Predictions of a model fitted to DFT for known or invented materials (not first-principles results)

With ML-DFT (r2SCAN), we obtain for Mg3Sn on amorphous HfO2 with 2 O/nm² between them (remark: a learned potential made the glass; this method failed a lab check) an eWF of 3.4 eV.

With ML-DFT (r2SCAN), we obtain for a film of crystalline TaZrC2 on a-ZrO2 (remark: a learned potential made the glass; this method failed a lab check) an eWF of 3.9 eV.

With ML-DFT (r2SCAN), we obtain for a film of crystalline VWN2 on a-HfO2, interfacial oxygen 4.5 nm⁻² (remark: a learned potential made the glass; this method failed a lab check) an eWF of 5.0 eV.

Calculations on a film of crystalline NbTaC2 on a-HfSiO4 with ML-DFT (r2SCAN) (remark: a learned potential made the glass; this method failed a lab check) yield an eWF of 4.3 eV.

With ML-DFT (r2SCAN), we obtain for Ca3Au on amorphous SiO2 (remark: a learned potential made the glass; this method failed a lab check) an eWF of 3.0 eV.

With ML-DFT (r2SCAN), we obtain for a film of Ga3Zr on a-HfSiO4 (remark: a learned potential made the glass; this method failed a lab check) an eWF of 4.2 eV.

Calculations on a film of BiV on a-HfO2 with ML-DFT (r2SCAN) (remark: a learned potential made the glass; this method failed a lab check) yield an eWF of 4.2 eV.

Calculations on a film of crystalline lanthanum nitride on a-ZrO2 with ML-DFT (r2SCAN) (remark: a learned potential made the glass; this method failed a lab check) yield an eWF of 3.7 eV.